formula	symmetry	case	method	remark	result
C8H12F6N3P	P-1	H on C's site	ML-HSE06	further charges may be stable	(0/−) thermodynamic transition level above the valence band edge 2.3 eV
Rh2SnSb2	P63/mmc	(10-10)-oriented surface	ML-r2SCAN+rVV10	-	surface energy 1.1 J/m2
Ra6Sb3PH10C14Cl4	P-1	-	ML-HSE06	-	estimated E_g 1.5 eV
BeAl2SnN4	Pc	-	ML-HSE06	-	optical permittivity ε_opt 4.8